Predictions of a model fitted to DFT for possibly hypothetical materials (not calculations)

We ran ML-r2SCAN+U on Co1 O3 Te1 (R-3) (remark: without LO-TO splitting) and found that its highest Γ-point phonon frequency is 727 cm⁻¹.
We ran ML-r2SCAN on Co2 Ni3 Pr14 Tl7 (P63/mmc) (remark: without LO-TO splitting) and found that its highest Γ-point phonon frequency is 187 cm⁻¹.
When Ta2Pd3S8 (Pbam) is calculated with ML-r2SCAN (remark: without LO-TO splitting), the highest Γ-point phonon frequency is 396 cm⁻¹.
When V2Mo2O11 (C2/m) is calculated with ML-r2SCAN+U (remark: without LO-TO splitting), the highest Γ-point phonon frequency is 1043 cm⁻¹.